Approximate values from a learned model for real and hypothetical materials (not calculations):

| Compound | Theory | Remark | Result |
|---|---|---|---|
| Si0.125Ge0.875/Si0.875Ge0.125 on Si(001) | ML-HSE06 with spin–orbit coupling | this method failed a lab check | valence-band edge of Si0.125Ge0.875 above that of Si0.875Ge0.125 0.79 eV |
| junction between In0.25Al0.625Ga0.125As0.25P0.75 and In0.3125Al0.3125Ga0.375As grown on AlAs(110) | ML-HSE06 with spin–orbit coupling | this method failed a lab check | valence-band edge of In0.25Al0.625Ga0.125As0.25P0.75 above that of In0.3125Al0.3125Ga0.375As -0.63 eV |